ML-DFT-r2SCAN gives Ba8PdPtAg2 (P2/m) a compression modulus of 15.1 GPa.
ML-DFT-r2SCAN predicts that AgWSbO6 (P-31c) has a compression modulus of 78 GPa.
ML-DFT (LDA) gives Ta4Ga2C (P-3m1) a compression modulus of 209 GPa.
ML-r2SCAN+rVV10 gives BeGaCsSe4 (I-4) a compression modulus of 24.0 GPa.
ML-DFT-r2SCAN gives K4GdNb2ClO12 (P-3m1) a compression modulus of 86 GPa.
ML-r2SCAN+rVV10 predicts that La4Bi3Cl (I4/mmm) has a compression modulus of 55 GPa.
ML-DFT-r2SCAN predicts that YNiZnGa2 (I-4m2) has a compression modulus of 102 GPa.
ML-DFT-r2SCAN predicts that NaHfCu5Te4Se2 (I-42m) has a compression modulus of 43.6 GPa.